{"compound": "CsY₃F₁₀", "space_group": "Fm3̄m", "method": "ML-r2SCAN", "ε(0)": 8.7}
{"compound": "CaCeMg₂Si₄", "space_group": "Cmmm", "method": "ML-r2SCAN", "predicted bandgap energy [eV]": 0.00}
{"compound": "Ca2Ag2Al6Si3", "space_group": "I4mm", "method": "ML-r2SCAN", "bulk modulus B0 [GPa]": 76}
{"compound": "NbO(InO₃)", "space_group": "Imma", "system": "(101) facet", "method": "ML-r2SCAN+rVV10", "ionisation energy [eV]": 6.82}
{"compound": "ZrGaSb", "space_group": "Fdd2", "method": "ML-r2SCAN", "bare plasma frequency ωpl [eV]": 4.56}
{"compound": "Al₄Co (100)", "space_group": "I4/m", "method": "ML-r2SCAN", "γ_surf [J/m2]": 1.14}
{"compound": "NaCl (100) [Fm3̄m]/GdScO₃ (100) [Pnma] heterojunction", "method": "ML-r2SCAN+rVV10 with HSE06 band edges", "remark": "4f levels left out", "valence band discontinuity ΔEv (positive if higher in the film) [eV]": -1.33}
{"compound": "Rb₂Se (111) [Fm3̄m]/ZrO₂ (100) [P4₂/nmc] heterojunction", "method": "ML-r2SCAN+rVV10 with HSE06 band edges", "valence band discontinuity ΔEv (positive if higher in the film) [eV]": 1.76}